Values estimated by a neural network for possibly hypothetical materials (not simulated directly):

monoclinic TcSnNa4O6 (C2) was studied in ML-HSE06, where its predicted band gap equals 3.39 eV.
cubic Ni3La4Si20(211) (Pm-3n) was studied in ML-r2SCAN, where its surface energy equals 0.97 J/m².
Within ML-LDA, Ni12GeSi3 (P4/mmm) is found to have a shear modulus of 120 GPa.
Within ML-r2SCAN, cubic AuPtNb6 (Pm-3) is found to have a bulk modulus of 205 GPa.
Within ML-r2SCAN+rVV10, monoclinic C8H6AgP3 (P21/c) is found to have an electron effective mass of 2.72 electron masses.
Within an ML model of a dielectric-dependent hybrid + spin-orbit coupling, K0.5Ag0.5Ta0.5Nb0.5O3/Sr0.5Ca0.5HfO3 on SrTiO3(001) (remark: this method failed a lab check) is found to have a hole barrier from the first layer into the second of 0.71 eV.
Within ML-r2SCAN, Co63B31Si6 metallic glass (remark: a learned potential made the glass; the modulus is about 15% above a fully relaxed glass's) is found to have a Young's modulus of 211 GPa.
Within ML-r2SCAN with HSE06 band edges, TiPt8/6H-SiC(0001) (remark: this method failed a lab check) is found to have an electron barrier of 1.73 eV.
amorphous 41.8ZnO-34.7WO3-21.4GeO2-2P2O5 (mol%) was studied in ML-r2SCAN+rVV10 (remark: a learned potential made the glass), where its Young's modulus equals 52.1 GPa.
Sb_Sn in rhombohedral SnCaN2 (R-3m) was studied in an ML model of the study of a defect (r2SCAN+rVV10, against HSE06's band edges, with one trapped carrier's self-interaction removed) (remark: further charges may be stable), where its defect's formation energy in mid-gap, under the growth that favours it equals 0.24 eV.
As on Se's site in HgSe (Aem2) was studied in ML-r2SCAN+rVV10 with HSE06 band edges (remark: further charges may be stable), where its transition level above valence band (0/-1) equals 0.30 eV.
Within ML-r2SCAN, amorphous 54.6La2O3-31.9SiO2-13.4Ta2O5 (mol%) (remark: a learned potential made the glass) is found to have a predicted gap with tail states of 4.18 eV.